{"formula": "CsRbGa2H8", "sg": "R-3", "xc": "ML-DFT-r2SCAN", "valence-band hole effective mass [m_0]": 4}